Surrogate-model predictions

When Ga in place of one Si atom beside a B_Si substitution in silicon is calculated with ML-predicted HSE06 (remark: shallow levels aren't counted), the charge transition level (-1/-2) below the conduction band minimum is 0.7 eV.
We ran surrogate HSE06 on the Lu_Hf-Lu_Hf complex in HfO2 (Pca21) (remark: shallow levels aren't counted) and found that its +1/0 thermodynamic level (from VBM) is 0.47 eV.
We ran ML-estimated HSE06 on the nearest-neighbour configuration of one O atom in place of a host Si atom and the Au_Si substitutional defect in 3C-SiC (remark: shallow levels aren't counted) and found that its transition level above valence band (+2/+1) is 0.04 eV.
When B in place of one N atom next to Ta on the B site in h-BN (P63/mmc) is calculated with ML-HSE06, the binding energy (positive if they attract) (between neutral defects) is 3.55 eV.
We ran ML-estimated HSE06 on P substituting for Hf paired with an extra, interstitial Co atom in HfZrO4 (Pc) (an ordered alloy) and found that its binding energy (attraction positive) for P_Hf(-3) + Co_i(0) → P_Hf–Co_i(-3) is 1.58 eV.
When the +1 state of F atom at an interstitial site in Al2O3 (C2/m) (θ-phase) is calculated with ML-r2SCAN, the migration enthalpy is 1.38 eV.
When one B atom in place of a host Zn atom paired with Si substituting for Se at nearest-neighbour distance in zinc-blende ZnSe is calculated with ML-HSE06, the fixed-charge binding energy for B_Zn(+1) + Si_Se(0) → B_Zn–Si_Se(+1) is 0.67 eV.
When substitutional Ta on the Al site directly beside one B atom in place of a host Al atom in wurtzite AlN (P63mc) is calculated with ML-predicted HSE06, the neutral-state association energy is 0.5 eV.
When a nearest-neighbor pair of a F_N substitution and Ag replacing a Ga atom in wurtzite GaN is calculated with ML-HSE06, the binding energy (positive if they attract) (Ag_Ga(-1) + F_N(+2) → Ag_Ga–F_N(+1)) is 1.93 eV.
When the V_Ga defect immediately neighbouring In substituting for Ga in 3C-GaP is calculated with ML-predicted HSE06 (remark: shallow levels aren't counted), the transition level below conduction band (0/-1) is 1.72 eV.
We ran ML-estimated HSE06 on Cl migration by the interstitial mechanism in La2O3 (P-3m1) (hexagonal, charge +1) and found that its migration barrier is 1.23 eV.
When a vacancy left by a missing O atom in the first coordination shell of the Sc_Si substitutional defect in α-quartz SiO2 is calculated with ML-HSE06 (remark: shallow levels aren't counted), the thermodynamic charge transition level (+1/-1) from the valence band is 4.2 eV.